Estimated by a model fitted to DFT

compound	method	remark	result
Cmcm Pd3S(111) on I4/mmm TiH2(101)	estimated r2SCAN+rVV10	-	separation work 2.56 J/m²
P63/mmc Ti3AlC2(0001) on P63/mmc BaAgP(0001)	estimated r2SCAN+rVV10	this method failed a lab check: work of separation	separation work 0.85 J/m²
cubic YZn(110)/cubic KMnF3(100) interface	estimated r2SCAN+rVV10	this method failed a lab check: work of separation	separation work 2.24 J/m²
hexagonal LiPd(10-11)/rhombohedral CdCN2(11-20) interface	estimated r2SCAN+rVV10	this method failed a lab check: work of separation	separation work 1.67 J/m²
TiAl3-type NbGa3(112)/rhombohedral MgTiO3(01-12) interface	estimated r2SCAN+rVV10	this method failed a lab check: work of separation	separation work 1.61 J/m²
hexagonal Sr(10-10)/rhombohedral HgIn(10-14) interface	estimated r2SCAN+rVV10	-	separation work 1.75 J/m²
L12 TmIn3(111)/hexagonal ZnO(0001)A interface	estimated r2SCAN+rVV10	this method failed a lab check: work of separation	separation work 2.94 J/m²
Fm-3m DyH2(111) on F-43m SiC(111)B	estimated r2SCAN+rVV10	this method failed a lab check: work of separation	separation work 3.23 J/m²
CuAu-I-type MnPt(001)/monoclinic CuAl(001) interface	estimated r2SCAN+rVV10	-	separation work 3.66 J/m²
cubic TiW(110) [bcc (110)]/cubic RbCl(100) interface	estimated r2SCAN+rVV10	this method failed a lab check: work of separation	separation work 0.41 J/m²
tetragonal Fe2B(101)/cubic ZnSe(110) interface	estimated r2SCAN+rVV10	this method failed a lab check: work of separation	separation work 1.19 J/m²
orthorhombic AlO2H(100)/monoclinic La2SiO5(010) interface	estimated r2SCAN+rVV10	-	separation work 0.72 J/m²
tetragonal NaMgAs(101)/cubic BaZrO3(100) interface	estimated r2SCAN+rVV10	-	separation work 1.48 J/m²
tetragonal Zr2Ni(101)/trigonal Ti3O(10-11) interface	estimated r2SCAN+rVV10	-	separation work 4.12 J/m²
Hf(0001) on YVO4(110) (zircon structure)	estimated r2SCAN+rVV10	this method failed a lab check: a work of adhesion's change between two substrates	ideal work of separation (W_sep) 2.6 J/m²
I4/mmm Pt2Si(112) on Pm-3m RuAl(100)	estimated r2SCAN+rVV10	-	separation work 4.07 J/m²